Surrogate-model predictions

Formula; Symmetry; Case; Theory; Remark; Result
monoclinic HfO2; P21/c; interstitial Mn next to interstitial N; estimated HSE06; shallow levels aren't counted; (+6/+5) transition level above the valence band 1.05 eV
theta-alumina; C2/m; Br atom occupying an O lattice site paired with a C atom occupying an O lattice site (BrO–CO); ML-HSE06; shallow levels aren't counted; (+3/+1) transition level above the valence band 1.82 eV